Q: What does ML-DFT-r2SCAN give for La3YNi8 (space group R3m)?
A: The ε1 at 633 nm is 0.1.

Task: estimate the ML-DFT-r2SCAN result for Pt2Ni2Cu (space group C2/m).
Answer: ε1 at 633 nm -15.1

Q: What does ML-DFT-r2SCAN give for Ba2Y3In12Ag2 (space group Immm)?
A: The ε1 at 633 nm is -5.6.

Task: estimate the ML-DFT-r2SCAN result for Ba2YZn4Pt (space group R-3m).
Answer: ε1 at 633 nm -5.3

Task: estimate the ML-DFT-r2SCAN result for Y9Sc9Zn3Co8 (space group P-62m).
Answer: ε1 at 633 nm -0.1

Q: What does ML-DFT-r2SCAN give for BaTl2 (space group P63/mmc)?
A: The ε1 at 633 nm is -9.2.

Q: What does ML-DFT-r2SCAN give for Zn4Ni3SnPd8 (space group P-3m1)?
A: The ε1 at 633 nm is -7.4.

Q: What does ML-DFT-r2SCAN give for Y3LaNi8 (space group R3m)?
A: The ε1 at 633 nm is -4.1.

Task: estimate the ML-DFT-r2SCAN result for Tb6Al2Ga6Fe3Sn (space group P3m1).
Answer: ε1 at 633 nm 3.2

Q: What does ML-DFT-r2SCAN give for Hf3Nb3Ga6Ge7Sb3 (space group C2/m)?
A: The ε1 at 633 nm is 12.2.

Q: What does ML-DFT-r2SCAN give for Sr24Co15Sb4Au5 (space group Amm2)?
A: The ε1 at 633 nm is 2.5.

Task: estimate the ML-DFT-r2SCAN result for ScB5Pd3Pt9 (space group P-6m2).
Answer: ε1 at 633 nm -0.1

Task: estimate the ML-DFT-r2SCAN result for Y2Si3Ga (space group Pmm2).
Answer: ε1 at 633 nm -8.6

Q: What does ML-DFT-r2SCAN give for Mg3Cd5 (space group Cmmm)?
A: The ε1 at 633 nm is -32.6.

Task: estimate the ML-DFT-r2SCAN result for BaCoGa2Al (space group P4/mmm).
Answer: ε1 at 633 nm 12.9

Q: What does ML-DFT-r2SCAN give for Ca3Ge3Si (space group C2/m)?
A: The ε1 at 633 nm is 8.0.

Q: What does ML-DFT-r2SCAN give for La2RuIrP2C2 (space group P-4m2)?
A: The ε1 at 633 nm is 7.8.

Task: estimate the ML-DFT-r2SCAN result for Mo7PtN2 (space group P4/mmm).
Answer: ε1 at 633 nm -2.5

Task: estimate the ML-DFT-r2SCAN result for Mn7RuN2 (space group P4/mmm).
Answer: ε1 at 633 nm 4.9

Q: What does ML-r²SCAN+rVV10 give for Sn4Te3Se (space group P2/c)?
A: The ε1 at 633 nm is -13.1.

Task: estimate the ML-DFT-r2SCAN result for Ca4Ag2Ge3PRh2 (space group P-62m).
Answer: ε1 at 633 nm 1.1

Task: estimate the ML-DFT-r2SCAN result for FeCuSn4 (space group I4/mcm).
Answer: ε1 at 633 nm -3.4

Q: What does ML-DFT-r2SCAN give for Mn2Fe5Ir2 (space group P-1)?
A: The ε1 at 633 nm is -1.0.

Task: estimate the ML-DFT-r2SCAN result for Ti3Cr3Si5 (space group C2/m).
Answer: ε1 at 633 nm 4.2

Q: What does ML-r²SCAN+rVV10 give for Hg2BiTe5Pd2 (space group P1)?
A: The ε1 at 633 nm is 2.7.

Task: estimate the ML-DFT-r2SCAN result for ScIr8Cu2 (space group C2/m).
Answer: ε1 at 633 nm -14.9

Task: estimate the ML-DFT-r2SCAN result for CaYS2 (space group P4/mmm).
Answer: ε1 at 633 nm -1.3

Task: estimate the ML-DFT-r2SCAN result for YRh4Al3 (space group P4/mmm).
Answer: ε1 at 633 nm 3.1

Task: estimate the ML-DFT-r2SCAN result for La4YZrAs5 (space group Cmmm).
Answer: ε1 at 633 nm 7.5

Task: estimate the ML-DFT-r2SCAN result for Zr3Ta3FeSn2 (space group P-62m).
Answer: ε1 at 633 nm 2.2

Q: What does ML-DFT-r2SCAN give for Ca2Pt4Al3 (space group Cmce)?
A: The ε1 at 633 nm is -8.1.

Task: estimate the ML-DFT-r2SCAN result for Sc2Ta22Ir8PtC (space group P21/m).
Answer: ε1 at 633 nm 2.4